Estimates for ideal, clean interfaces

crystal & functional & remark & result \\
\hline
ThNi$_{2}$ (0001)/Ti$_{5}$Al$_{2}$C$_{3}$ (0001) & surrogate r²SCAN+rVV10 & - & separation work 4.74 J/m2 \\
Fm-3m Ag(110) on P21/m Nb2Se3(10-1) & surrogate r²SCAN+rVV10 & - & separation work 0.97 J/m2 \\
Zr$_{2}$Ni (101)/Ti (10-10) & surrogate r²SCAN+rVV10 & - & separation work 3.77 J/m2 \\
Pm-3m TaIr3(111) on Fm-3m Pt(100) & surrogate r²SCAN+rVV10 & - & separation work 5.06 J/m2 \\
MgAu (110)/FeSi (100) & surrogate r²SCAN+rVV10 & this method failed a lab check: work of separation & separation work 2.46 J/m2 \\
Nb$_{6}$C$_{5}$ (110)/Ba$_{2}$ZnSb$_{2}$ (110) & surrogate r²SCAN+rVV10 & this method failed a lab check: work of separation & separation work 1.54 J/m2 \\
P6/mmm SrAg5(10-10) on Pbcm PbO(100) & surrogate r²SCAN+rVV10 & this method failed a lab check: work of separation & separation work 0.7 J/m2 \\
P63/mmc RhTe(10-11) on F-43m GaP(110) & surrogate r²SCAN+rVV10 & this method failed a lab check: work of separation & separation work 1.36 J/m2 \\
P63/mmc Co(10-11) on Im-3m Fe(100) & surrogate r²SCAN+rVV10 & - & separation work 4.62 J/m2 \\
V (100)/NiSi$_{3}$P$_{4}$ (100) & surrogate r²SCAN+rVV10 & this method failed a lab check: work of separation & separation work 3.97 J/m2 \\
R-3m Ti5Al2C3(0001) on Fm-3m ScAs(100) & surrogate r²SCAN+rVV10 & - & separation work 3.05 J/m2 \\
Sc$_{2}$C (0001)/LuNbO$_{4}$ (010) & surrogate r²SCAN+rVV10 & this method failed a lab check: work of separation & separation work 1.77 J/m2 \\
FeRh (100)/cubic GeTe (100) & surrogate r²SCAN+rVV10 & this method failed a lab check: work of separation & separation work 2.35 J/m2 \\
Cs$_{2}$S (100)/YTaO$_{4}$ (001) & surrogate r²SCAN+rVV10 & - & separation work 0.4 J/m2 \\
TiSi$_{2}$ (001) [Fddd]/LaMg (110) & surrogate r²SCAN+rVV10 & - & separation work 2.33 J/m2 \\
MoSi$_{2}$ (001)/ThN (100) & surrogate r²SCAN+rVV10 & - & separation work 2.5 J/m2 \\
Al (110)/Ca$_{3}$SiO (001) & surrogate r²SCAN+rVV10 & this method failed a lab check: work of separation & separation work 1.53 J/m2 \\
Fm-3m ZrN(100) on Cmcm CrB(111) & surrogate r²SCAN+rVV10 & - & separation work 2.8 J/m2 \\
Pb (001) in contact with GeO$_{2}$ (101) (rutile structure) & surrogate r²SCAN+rVV10 & this method failed a lab check: a work of adhesion's change between two substrates & ideal work of separation (W$_{sep}$) 0.7 J/m2 \\
TiTe$_{2}$ (0001)/Hf$_{2}$Si (001) & surrogate r²SCAN+rVV10 & - & separation work 2.14 J/m2 \\
MgB$_{2}$ (10-10)/VP (10-10) & surrogate r²SCAN+rVV10 & - & separation work 2.85 J/m2 \\
CoGe$_{2}$ (201)/AlP (110) & surrogate r²SCAN+rVV10 & this method failed a lab check: work of separation & separation work 1.34 J/m2 \\
Fm-3m LaSe(100) on P63/mmc SrAgP(10-14) & surrogate r²SCAN+rVV10 & this method failed a lab check: work of separation & separation work 0.9 J/m2 \\
Sr (001) in contact with NbN (001) (rock salt structure) & surrogate r²SCAN+rVV10 & this method has passed no lab check, and failed one on pairs that react & ideal work of separation (W$_{sep}$) 1.17 J/m2 \\